# Neural-network predictions for real and hypothetical materials (not simulated directly)

[ML-HSE06+SOC] interface of In₀.₆₈₇₅Ga₀.₃₁₂₅As with InAs (substrate: GaSb(001)) (remark: this method failed a lab check): electron barrier from the first layer into the second = -0.01 eV
[ML-HSE06+SOC] interface of In₀.₁₂₅Al₀.₈₇₅N with Al₀.₄₃₇₅Ga₀.₅₆₂₅N (substrate: GaN(0001)) (remark: this method failed a lab check): electron barrier from the first layer into the second = -0.13 eV
[ML-HSE06+SOC] AlAs0.125Sb0.875/In0.625Al0.375As on InP(001) (remark: this method failed a lab check): electron barrier from the first layer into the second = -0.57 eV
[ML-HSE06+SOC] interface of Al₀.₅₆₂₅Ga₀.₄₃₇₅As₀.₄₃₇₅Sb₀.₅₆₂₅ with ZnSe (substrate: InAs(001)) (remark: this method failed a lab check): electron barrier from the first layer into the second = -0.52 eV
[ML-HSE06+SOC] interface of In₀.₅₆₂₅Ga₀.₄₃₇₅As with AlSb (substrate: InAs(001)) (remark: this method failed a lab check): electron barrier from the first layer into the second = 1.29 eV
[ML-HSE06+SOC] interface of In₀.₄₃₇₅Ga₀.₅₆₂₅P with Al₀.₅₆₂₅Ga₀.₄₃₇₅As (substrate: Al₀.₅₆₂₅Ga₀.₄₃₇₅As(110)) (remark: this method failed a lab check): electron barrier from the first layer into the second = 0.17 eV
[ML-HSE06+SOC] interface of Si₀.₅₃₁₂₅Ge₀.₄₆₈₇₅ with Al₀.₉₃₇₅Ga₀.₀₆₂₅As (substrate: GaAs(110)) (remark: this method failed a lab check): electron barrier from the first layer into the second = 0.20 eV
[ML-HSE06+SOC] interface of Al₀.₁₈₇₅Ga₀.₈₁₂₅As₀.₈₁₂₅P₀.₁₈₇₅ with Ge (substrate: Si(001)) (remark: this method failed a lab check): electron barrier from the first layer into the second = -0.05 eV